Estimates for ideal, clean interfaces

Formula	Theory	Remark	Result
Fm-3m NdTe(100) on I41/amd ZrSiO4(110)	ML-predicted r²SCAN+rVV10	this method failed a lab check: work of separation	work of separation per unit area 0.8 J m-2
P-3m1 HfS2(0001) on I4/mmm Li2CN2(101)	ML-predicted r²SCAN+rVV10	-	work of separation per unit area 0.4 J m-2
Nb$_3$B$_2$(100) (P4/mbm)/CuAlO$_2$(01$\bar{1}$2) (R$\bar{3}$m) interface	ML-predicted r²SCAN+rVV10	this method failed a lab check: work of separation	work of separation per unit area 1.9 J m-2
LiZn(111) (Fd$\bar{3}$m)/Cu$_2$MgSiS$_4$(010) (Pmn2$_1$) interface	ML-predicted r²SCAN+rVV10	this method failed a lab check: work of separation	work of separation per unit area 0.7 J m-2
YSi$_2$(10$\bar{1}$1) (P6/mmm)/Mg$_2$NF(101) (I4$_1$/amd) interface	ML-predicted r²SCAN+rVV10	this method failed a lab check: work of separation	work of separation per unit area 1.2 J m-2
P63mc ZnO(11-20) on I-4m2 KGa3(112)	ML-predicted r²SCAN+rVV10	-	work of separation per unit area 1 J m-2
PrHg(100) (Pm$\bar{3}$m)/Au(100) (Fm$\bar{3}$m) interface	ML-predicted r²SCAN+rVV10	-	work of separation per unit area 3 J m-2
NiMnSb(111) (F$\bar{4}$3m)/PtSi(011) (Pnma) interface	ML-predicted r²SCAN+rVV10	-	work of separation per unit area 2.9 J m-2
KCl(100) (Fm$\bar{3}$m)/Li$_2$Se(110) (Fm$\bar{3}$m) interface	ML-predicted r²SCAN+rVV10	-	work of separation per unit area 0.2 J m-2
Im-3m Na(110) on P63/mcm Zr5Al3C(10-11)	ML-predicted r²SCAN+rVV10	-	work of separation per unit area 1.2 J m-2
Cmcm ZrSi(111) on P42/nmc Nb4O5(101)	ML-predicted r²SCAN+rVV10	-	work of separation per unit area 2.5 J m-2
C40-type NbSi$_2$(11$\bar{2}$1) covered by Pd(001)	ML-predicted r²SCAN+rVV10	this method has passed no lab check, and failed one on pairs that react	interface separation energy 4.3 J m-2
LiTl(110) (Pm$\bar{3}$m)/Mg$_2$SiO$_4$(100) (Pnma) interface	ML-predicted r²SCAN+rVV10	this method failed a lab check: work of separation	work of separation per unit area 1.2 J m-2
NbSb$_2$(001) (C2/m)/V$_3$Sn(100) (Pm$\bar{3}$n) interface	ML-predicted r²SCAN+rVV10	-	work of separation per unit area 3.3 J m-2
YGe(111) (Cmcm)/Li$_2$O(111) (Fm$\bar{3}$m) interface	ML-predicted r²SCAN+rVV10	this method failed a lab check: work of separation	work of separation per unit area 0.7 J m-2
spinel-type MgAl$_2$O$_4$(001) covered by AgMg(110)	ML-predicted r²SCAN+rVV10	this method failed a lab check: a work of adhesion's change between two substrates	interface separation energy 0.5 J m-2
lithiophosphate-type Li$_3$PO$_4$(110) covered by Pt(111)	ML-predicted r²SCAN+rVV10	this method failed a lab check: a work of adhesion's change between two substrates	interface separation energy 0.7 J m-2
CuI(110) (F$\bar{4}$3m)/Ba$_3$Nb$_2$O$_8$(0001) (R$\bar{3}$m) interface	ML-predicted r²SCAN+rVV10	-	work of separation per unit area 0.3 J m-2
ScSi(010) (Cmcm)/CoPt(100) (P4/mmm) interface	ML-predicted r²SCAN+rVV10	-	work of separation per unit area 4.3 J m-2
Fm-3m Xe(111) on F-43m ZnTe(111)B	ML-predicted r²SCAN+rVV10	-	work of separation per unit area 0.2 J m-2
MoC(10$\bar{1}$0) (P$\bar{6}$m2)/PtAl(110) (P2$_1$3) interface	ML-predicted r²SCAN+rVV10	-	work of separation per unit area 3.1 J m-2
HfGeTe$_4$(010) (Cmc2$_1$)/ZrMo$_2$O$_8$(001) (C2/c) interface	ML-predicted r²SCAN+rVV10	-	work of separation per unit area 0.3 J m-2
Cu$_2$MgSiSe$_4$(010) (Pmn2$_1$)/MgGeO$_3$(11$\bar{1}$) (C2/c) interface	ML-predicted r²SCAN+rVV10	-	work of separation per unit area 0.7 J m-2
R3m NiS(11-20) on Fm-3m TbAs(100)	ML-predicted r²SCAN+rVV10	-	work of separation per unit area 1.3 J m-2